Machine-learning estimates, not calculations

[ML-predicted r2SCAN] MgO, mobile interstitial Au in the +3 charge state, rock-salt: kinetic barrier to long-range diffusion = 1.65 eV
[ML-predicted r2SCAN] polar orthorhombic HfO2, vacancy-mediated Br_O (V_O partner) [+1]: activation energy for migration = 2.94 eV
[ML-estimated r2SCAN] fcc Ir, interstitial F atoms: diffusion barrier = 1.18 eV
[ML-estimated HSE06] zinc-blende InP, interstitial H atom in charge state -1: migration barrier = 1.13 eV